| crystal | space group | case | theory | remark | result |
|---|---|---|---|---|---|
| CuZn on InGaAs2(110) | - | - | ML-r²SCAN with HSE06 band edges | this method failed a lab check | Schottky barrier to the conduction band -0.01 eV |
| Ta₇S₁₂ | C2/m | - | ML-HSE06 hybrid DFT | - | estimated E_gap 0.00 eV |
| Sr5PbO6 | C2/m | Pb and O on each other's sites, charge: 0 | ML-r2SCAN meta-GGA | - | defect formation energy E_form of a closely spaced antisite pair 8.24 eV |
| W9S16 | Cm | - | ML-r2SCAN meta-GGA | - | formation energy from the elements -0.85 eV atom⁻¹ |
| ThO₂ | Pbca | vacancy on the thorium sublattice | ML-r²SCAN with HSE06 band edges | further charges may be stable | charge-state transition level (+/0) referenced to the VBM 1.09 eV |
| ZnS(110)/MoNi₃ interface | - | - | ML-r2SCAN meta-GGA | - | interfacial energy 1.42 J/m^2 |
| amorphous Si56S41Se3 | - | - | ML-r²SCAN+D3 | a learned potential made the glass | estimated band gap excluding tail states 1.99 eV |
| BaMo₂O₃(PO₄)(P₂O₇) | Cc | - | ML-r²SCAN+U | - | effective mass of holes 9.7 mₑ |
| Ca₃IrO₆ | R3̄ | calcium vacancy (V_Ca) diffusion, ion charge: 2, path: the easiest | ML-r²SCAN on a learned potential's paths | - | migration energy barrier 1.19 eV |
| (Ca,Ba)O_x-inserted amorphous SiO₂/HfO₂ (inserted cations: 75% Ca, 25% Ba) | - | - | ML-r2SCAN meta-GGA | a learned potential made the glass; this method failed a lab check; the HfO2 is largely crystalline | threshold voltage shift -1.045 V |
| Os(0001) in contact with AlF₃(112̄0) | - | - | ML-r²SCAN+rVV10 with HSE06 band edges | - | Schottky barrier to the conduction band 2.42 eV |
| Ni(111) in contact with NiSi₂(111) | - | - | ML-r²SCAN+rVV10 | this method failed a lab check | interfacial work of separation 3.68 J/m^2 |
| GaCr₃N₂ | Cmcm | - | ML-GGA-PBEsol | - | bulk modulus 245 GPa |
| amorphous Sn₀.₀₇Si₀.₁₈Se₀.₇₅ | - | - | ML-r²SCAN with HSE06's shift | a learned potential made the glass; this method failed a lab check | estimated Tauc band gap 1.51 eV |
| bilayer MnMgS₃ | - | - | ML-r²SCAN+rVV10 | this method failed a lab check | work of adhesion 0.307 J/m^2 |
| UVN2 | Pnma | (102) surface | ML-r2SCAN meta-GGA | - | E_vac − E_F 2.83 eV |
| β-BaB₂O₄(112̄0)/tetragonal BaZrN₂(001) heterojunction | - | - | ML-r²SCAN+rVV10 with HSE06 band edges | - | valence-band edge of BaB₂O₄ above that of BaZrN₂ -3.60 eV |
| CaYSn₆ | P4/mmm | - | ML-r2SCAN meta-GGA | - | formation energy from the elements -0.38 eV atom⁻¹ |
| ErGa3(BS3)4 | R32 | (10-11) surface | ML-r2SCAN meta-GGA | - | surface energy per unit area 0.37 J/m^2 |
| CdLa4P4S | R3m | - | ML-HSE06+D3 | - | estimated E_gap 0.80 eV |
| GaAs/In₀.₄₃₇₅Al₀.₀₆₂₅Ga₀.₅P, coherently strained to (110)-oriented Si₀.₇₅Ge₀.₂₅ | - | - | ML-HSE06 with spin–orbit coupling | this method failed a lab check | valence-band edge of GaAs above that of In₀.₄₃₇₅Al₀.₀₆₂₅Ga₀.₅P 0.53 eV |
| Ca₂Lu₃GaPd₂ | R3̄m | (022̄1)-oriented surface | ML-r2SCAN meta-GGA | - | energy of fluorine adsorption with the regularized-restored SCAN (r²SCAN) functional -3.30 eV |
| bilayer CoO | - | - | ML-r²SCAN+rVV10 | this method failed a lab check | work of adhesion 0.466 J/m^2 |
| bilayer AsSe₂ | - | - | ML-r²SCAN+rVV10 | this method failed a lab check | work of adhesion 0.303 J/m^2 |